Learned estimates of DFT results for possibly hypothetical materials:

At the ML-HSE06 + spin-orbit coupling level, the AlxGa1−xSb (x = 0.8125)/GaSb heterojunction grown on InP(001) (remark: this method failed a lab check) shows an electron barrier from the first layer into the second of 0.05 eV. At the ML-HSE06 + spin-orbit coupling level, the In0.125Ga0.875As0.125Sb0.875/Cd0.25Mg0.75Se0.625Te0.375 heterojunction grown on ZnTe(001) (remark: this method failed a lab check) shows an electron barrier from the first layer into the second of 0.38 eV.